Estimated by a model fitted to DFT

Within surrogate r2SCAN, vacancy-mediated Ti diffusion in SiC in F-43m (3C, on Si's site, paired with a vacancy of Si, charge -2) is found to have a migration barrier of 3.95 eV.